# Learned estimates of DFT results for known or invented materials

When K3LuAs2S8 (space group C2/c) is calculated with ML-r²SCAN+rVV10, the mean atomic volume is 26 Å³ per atom. When Ni3Rh2CoGa4Bi (space group Cmcm) is calculated with ML-DFT (r2SCAN), the mean atomic volume is 14 Å³ per atom.